{"compound": "MgPt2Sb", "space_group": "Fm-3m, no. 225", "system": "(331) surface plane", "method": "ML-RPBE", "adsorption energy of O by RPBE [eV]": 0.9}
{"compound": "Rh7Ru", "space_group": "Fm-3m, no. 225", "system": "(110) surface plane", "method": "ML-RPBE", "adsorption energy of N by RPBE [eV]": -0.5}
{"compound": "RaBaSiO4", "space_group": "Pnma", "system": "(100) surface", "method": "an ML model of the study of adsorption in HSE06+D4 (starting from r2SCAN's structures)", "adsorption energy of H by HSE06+D4 [eV]": 0.8}
{"compound": "GeNb3Sn", "space_group": "R-3m, no. 166", "system": "(0001) surface plane", "method": "ML-r2SCAN", "adsorption energy of O by r2SCAN [eV]": -2.1}
{"compound": "Ni3Pd2Se8", "space_group": "C2/m, no. 12", "system": "(201) surface plane", "method": "an ML model of the study of adsorption in HSE06+D4 (starting from r2SCAN's structures)", "adsorption energy of H by HSE06+D4 [eV]": -0.1}
{"compound": "CoFeHf6", "space_group": "R-3m, no. 166", "system": "(0001) surface plane", "method": "an ML model of the study of adsorption in HSE06 (starting from r2SCAN's structures)", "adsorption energy of C by HSE06 [eV]": 0.6}
{"compound": "Bi25MnO3Se18SnTh", "space_group": "P1, no. 1", "system": "(001) surface plane", "method": "an ML model of the study of adsorption in HSE06+D4 (starting from r2SCAN's structures)", "adsorption energy of H by HSE06+D4 [eV]": 0.5}
{"compound": "ScMnGe", "space_group": "Imm2", "system": "(011) surface", "method": "ML-RPBE", "adsorption energy of H by RPBE [eV]": -0.7}
{"compound": "Co4SnTi", "space_group": "F-43m, no. 216", "system": "(110) surface plane", "method": "an ML model of the study of adsorption in HSE06+D4 (starting from r2SCAN's structures)", "adsorption energy of OH by HSE06+D4 [eV]": -1.4}
{"compound": "V2WRh", "space_group": "Fm-3m", "system": "(110) surface", "method": "an ML model of the study of adsorption in HSE06+D4 (starting from r2SCAN's structures)", "adsorption energy of H by HSE06+D4 [eV]": -1.2}
{"compound": "Ir19La10", "space_group": "P4_2/n, no. 86", "system": "(101) surface plane", "method": "an ML model of the study of adsorption in HSE06 (starting from r2SCAN+rVV10's structures)", "adsorption energy of S by HSE06 [eV]": -3.0}
{"compound": "FeMnZr2", "space_group": "P4/mmm, no. 123", "system": "(112) surface plane", "method": "ML-RPBE", "adsorption energy of H by RPBE [eV]": -0.7}